crystal  symmetry  method  result
Se2BAs3O12  P63/m  ML-r2SCANh  high-frequency dielectric constant ε∞ 3.10
O7SnV2  Pa-3  ML-r2SCAN+U  high-frequency dielectric constant ε∞ 3.47
Al3ScSe6  P-31c  ML-DFT (r2SCAN)  high-frequency dielectric constant ε∞ 5.33
C3Ca4O13Rh2  Cmcm  ML-DFT-PBEsol  high-frequency dielectric constant ε∞ 4.61
MnRb2Se4Ti  R3  ML-PBEsol+U, on the structure from r2SCAN+rVV10  high-frequency dielectric constant ε∞ 5.10
Bi6MnSe10  R-3m  ML-hybrid DFT (HSE06)  high-frequency dielectric constant ε∞ 14.3
AgCd2InS4  I-42m  ML-DFT (r2SCAN)  r2SCAN electronic dielectric constant 5.99
Ba3Cu12MgO48Sn16  Fmm2  ML-hybrid DFT (HSE06)  high-frequency dielectric constant ε∞ 4.23
GeHf2O6  P-31c  ML-hybrid DFT (HSE06)  high-frequency dielectric constant ε∞ 4.23
Al2B3Li5S20Zn10  I-42m  ML-hybrid DFT (HSE06)  high-frequency dielectric constant ε∞ 4.75
LaO3  P-4m2  ML-DFT (r2SCAN)  high-frequency dielectric constant ε∞ 4.52
Ca2Hf3O8  C2/m  ML-r2SCAN+U and HSE06  high-frequency dielectric constant ε∞ 3.45
Al6Ca5O14  Cmc2_1  ML-hybrid DFT (HSE06)  high-frequency dielectric constant ε∞ 2.75
Mg30CaPbO32  P4/mmm  ML-DFT (r2SCAN)  r2SCAN electronic dielectric constant 3.25
Cs4K2Na3O24Pu9Se12  R-3m  ML-r2SCAN+U and HSE06  high-frequency dielectric constant ε∞ 4.47
Cd5Nd2S8  P2/m  ML-hybrid DFT (HSE06)  high-frequency dielectric constant ε∞ 6.26
CaS5Zn4  P3m1  ML-r2SCAN and HSE06  high-frequency dielectric constant ε∞ 4.94
Li5VO(PO4)2  Ibam  ML-hybrid DFT (HSE06)  high-frequency dielectric constant ε∞ 2.81
Bi2Cs2LiSc  Ibam  ML-DFT (r2SCAN)  r2SCAN electronic dielectric constant 7.07
Ba2HIO6  Cm  ML-hybrid DFT (HSE06)  high-frequency dielectric constant ε∞ 3.16
F4La2Se  R-3m  ML-hybrid DFT (HSE06)  high-frequency dielectric constant ε∞ 3.92
Be2Sn2SbP3  C2  ML-r2SCANh  high-frequency dielectric constant ε∞ 10.7
Al4Cd3O14Ta2  C2/c  ML-DFT (r2SCAN)  r2SCAN electronic dielectric constant 3.70
GeSSe2SiTe  P1  ML-DFT (r2SCAN)  high-frequency dielectric constant ε∞ 6.56
BiBr48Er7Li24  P-1  ML-DFT (r2SCAN)  r2SCAN electronic dielectric constant 3.37
CoNNaO4  P2_1/c  ML-hybrid DFT (HSE06)  high-frequency dielectric constant ε∞ 2.60
AlNbO4  C2/c  ML-r2SCANh  high-frequency dielectric constant ε∞ 4.06
CoK2O2  P-1  ML-DFT (r2SCAN)  r2SCAN electronic dielectric constant 3.23
B4CaO7  Pmn2_1  ML-hybrid DFT (HSE06)  high-frequency dielectric constant ε∞ 2.96
Ba3GeO  Pnma  ML-DFT (r2SCAN)  high-frequency dielectric constant ε∞ 13.6
GdO3Sc  R-3c  ML-DFT (r2SCAN)  high-frequency dielectric constant ε∞ 4.53
HfO8SiTi2  C2  ML-DFT (r2SCAN)  high-frequency dielectric constant ε∞ 5.06